crystal; space group; theory; Debye temperature of the mean phonon frequency [K]
Cs7UNi2P2O14; C2/m; ML-r2SCAN+U; 617
Ba3In2Se6; R3; ML-r2SCAN+rVV10; 213